Properties predicted by machine learning for real and hypothetical materials (not first-principles results).

compound  space group  system  method  result
MgCdTe2  P-4m2  -  ML-r2SCAN  mean κ_lat at 300 K with no phonon–isotope scattering (r2SCAN phonon BTE) 6.0 W/mK
LaMoO4  P2_1/c  temperature: 300  ML-r2SCAN  mean κ_lat at 300 K with no phonon–isotope scattering (r2SCAN phonon BTE) 2.60 W/mK
Rb2TiO3  P-1  temperature: 300  ML-r2SCAN  mean κ_lat at 300 K with no phonon–isotope scattering (r2SCAN phonon BTE) 1.17 W/mK
thorite (ThSiO4)  -  -  ML-r2SCAN  mean κ_lat at 300 K with no phonon–isotope scattering (r2SCAN phonon BTE) 15.6 W/mK
SrBi6O4(PO4)4  P2_1  at T = 300 K  ML-r2SCAN  phonon thermal conductivity of the isotopically pure crystal 0.92 W/mK
NdFeO3  P-1  -  ML-r2SCAN  mean κ_lat at 300 K with no phonon–isotope scattering (r2SCAN phonon BTE) 3.4 W/mK
ZrSi2N4  P21/c  at 300 K  ML-r2SCAN  phonon thermal conductivity of the isotopically pure crystal 6.7 W/mK
Y3MnO6  R-3  at 300 K  ML-r2SCAN+U  phonon thermal conductivity of the isotopically pure crystal 6.8 W/mK
LiGe3P3  Pbam  at T = 300 K  ML-r2SCAN  phonon thermal conductivity of the isotopically pure crystal 4.7 W/mK
BaAl2S4  P-1  at 300 K  ML-r2SCAN  phonon thermal conductivity of the isotopically pure crystal 2.20 W/mK
Ca2ZnP2  Cmc2_1  at T = 300 K  ML-r2SCAN  phonon thermal conductivity of the isotopically pure crystal 2.97 W/mK
Sr3PbMn4O10  Pmn21  at 300 K  ML-r2SCAN+U  phonon thermal conductivity of the isotopically pure crystal 2.19 W/mK
Rb4Pu6Al2SnO25  P-4  at T = 300 K  ML-r2SCAN  phonon thermal conductivity of the isotopically pure crystal 1.77 W/mK
La3Ca2TaO9  P2_1/c  temperature: 300  ML-r2SCAN  mean κ_lat at 300 K with no phonon–isotope scattering (r2SCAN phonon BTE) 1.69 W/mK
TiPtSeS3  P2/m  -  ML-r2SCAN  mean κ_lat at 300 K with no phonon–isotope scattering (r2SCAN phonon BTE) 14.2 W/mK
ZnHgRh4Se8  Fd-3m  -  ML-r2SCAN  mean κ_lat at 300 K with no phonon–isotope scattering (r2SCAN phonon BTE) 5.6 W/mK
La2FeAlO6  P21/c  at 300 K  ML-r2SCAN+U  phonon thermal conductivity of the isotopically pure crystal 4.8 W/mK
Rb3HoBi3ClO7  P4/mmm  at T = 300 K  ML-r2SCAN  phonon thermal conductivity of the isotopically pure crystal 2.21 W/mK
Mg6Sc4Cd3Hg3S18  P-1  temperature: 300  ML-r2SCAN  mean κ_lat at 300 K with no phonon–isotope scattering (r2SCAN phonon BTE) 1.64 W/mK
Mo2SeS3  P-6m2  at T = 300 K  ML-r2SCAN+rVV10  phonon thermal conductivity of the isotopically pure crystal 74 W/mK
CZn4O5  I-4m2  at T = 300 K  ML-r2SCAN  phonon thermal conductivity of the isotopically pure crystal 12.3 W/mK
KNdS2  R-3m  at T = 300 K  ML-r2SCAN+rVV10  phonon thermal conductivity of the isotopically pure crystal 4.6 W/mK
ZnInGaS4  Imma  at T = 300 K  ML-r2SCAN  phonon thermal conductivity of the isotopically pure crystal 5.0 W/mK
Y2ScInS6  R3  temperature: 300  ML-r2SCAN+rVV10  mean κ_lat at 300 K with no phonon–isotope scattering (r2SCAN phonon BTE) 2.69 W/mK
NOCl  P2_1/c  at T = 300 K  ML-r2SCAN  phonon thermal conductivity of the isotopically pure crystal 1.33 W/mK
LaAc3O6  P2_1/c  temperature: 300  ML-r2SCAN  mean κ_lat at 300 K with no phonon–isotope scattering (r2SCAN phonon BTE) 1.38 W/mK
Tl2WSe4  Pnma  -  ML-r2SCAN+rVV10  mean κ_lat at 300 K with no phonon–isotope scattering (r2SCAN phonon BTE) 0.311 W/mK
AuMgInTe3  C222_1  temperature: 300  ML-r2SCAN+rVV10  mean κ_lat at 300 K with no phonon–isotope scattering (r2SCAN phonon BTE) 0.51 W/mK
IrBO3  P6_322  -  ML-r2SCAN  mean κ_lat at 300 K with no phonon–isotope scattering (r2SCAN phonon BTE) 55 W/mK
K3Na2LiAsSb17  P-1  -  ML-r2SCAN  mean κ_lat at 300 K with no phonon–isotope scattering (r2SCAN phonon BTE) 0.33 W/mK
Ag2NiGeO4  Pc  temperature: 300  ML-r2SCAN  mean κ_lat at 300 K with no phonon–isotope scattering (r2SCAN phonon BTE) 0.83 W/mK
Sc18Zn2CdGe3O36  P-3  temperature: 300  ML-r2SCAN  mean κ_lat at 300 K with no phonon–isotope scattering (r2SCAN phonon BTE) 4.7 W/mK